RhAg₅F₈ (#82) | ML-DFT (r2SCAN) | r2SCAN gap without the coupling 0.73 eV
Cd₂Rb₃Br₇ (#139) | ML-r2SCAN+rVV10 and r2SCAN | electron Frohlich coupling 3.9
GaPdEr₃S₇ (#173), at 300 K | ML-DFT (r2SCAN) | tunnelling percent of conductivity 14.5
Ir₂La₅Sb (#140) | ML-DFT (r2SCAN) | lowest plasma frequency 1.92 eV
Sr2Au3Al2 (C2/m) | ML-DFT (r2SCAN) | interband ε2 (3 eV) 8.0
SnV₃Mg₄Li₆O₁₈ (#21) | ML-DFT (r2SCAN) | largest atomic moment 0.299 μB
Ag₂Pd₂Mg (#11) | ML-DFT (r2SCAN) | rms Fermi velocity 8.9 ×10⁵ m/s
Sr2BC3S8 (Pca21) | ML-DFT (r2SCAN) | hole density of states mass 6.7 m_e
Sn₂YSi (#194) | ML-DFT (r2SCAN) | elastic constant (C13) 43 GPa
film of rutile IrO₂ (110) on trigonal SrMg₂Sb₂ (0001), fit 2 | ML-r2SCAN+rVV10 | interface dipole 2.33 eV
SnBe₁₆Ca₃P₁₄ (#10) | ML-r2SCAN+rVV10 | predicted least direct gap 0.60 eV
TaBaRbSe₄ (#11) | ML-r2SCAN+rVV10 shifted to the HSE06 gap | refractive index at 589 nm (along c) 2.48
Ni6Zr7S14 (P3) | ML-DFT (r2SCAN) | size of hydrostatic d 1.35 pC/N
IrSr₄O₆ (#167) | ML-hybrid DFT (HSE06) | reflectance below the gap 0.118
Al₄RuY (#63) | ML-DFT (r2SCAN) | reflectance (633 nm) 56.1 %
SnH₅C₂PO₃ (#9) | ML-r2SCAN+rVV10 | distance to the next conduction band 0.17 eV
TlK₂SbBr₆ (#14) | ML-r2SCAN shifted to the HSE06 gap+SOC | refractive index at long wavelengths 2.12
NdY2Al4 (Immm) | ML-DFT (r2SCAN) | Poisson ratio 0.213
film of cubic GaSb (110) on cubic SiC₂N₄ (100), fit 2 | ML-r2SCAN+rVV10 with HSE06 band edges | conduction offset (film less substrate) -2.61 eV
Zr₆Hf₂Mg (#187) | ML-DFT (r2SCAN) | volume 22.8 Å³/atom
Al₄SiW₃F₂₄ (#161) | ML-r2SCAN+U | vibrational free energy (100 K) 62.7 meV/atom
LaRuSc (C2/m) | ML-DFT (r2SCAN) | transverse sound speed 1.88 km/s
PZn₅ (#194) | ML-DFT (r2SCAN) | resistivity times mean free path 14.0 ×10⁻¹⁶ Ω m²
Li3AlTiTe4 (P-43m) | ML-r2SCAN+rVV10 shifted to the HSE06 gap | refractive index at long wavelengths 2.42
Y2Pd(SeO3)4 (P21/c) | ML-r2SCAN shifted to the HSE06 gap | onset of direct absorption at 1 per μm 4.34 eV
Ta3C4Si (Pm-3m) | ML-DFT (r2SCAN) | reflectance (650 nm) 57.1 %
Cu₆Th₃Na₅RbP₈ (#11) | ML-r2SCAN+rVV10 | elastic constant (C66) 34.6 GPa
Ba₆Fe₂Si₂Ni₃Sn₂ (#71) | ML-DFT (r2SCAN) | formation energy with spin-orbit coupling -0.35 eV/atom
InRh₂Co₆ (#71) | ML-DFT (r2SCAN) | lowest plasmon 14.3 eV
Ni₃Pa₂S₈ (#55) | ML-DFT (r2SCAN) | hole mass (along c) 2.39 m_e
La5AuTe3 (C2/c) | ML-DFT (r2SCAN) | volume 33.4 Å³/atom
C₁₂H₁₆FeN₆Sb₂S₂ (#2) | ML-r2SCAN+rVV10 shifted to the HSE06 gap | direct absorption at 589 nm 0.0 per μm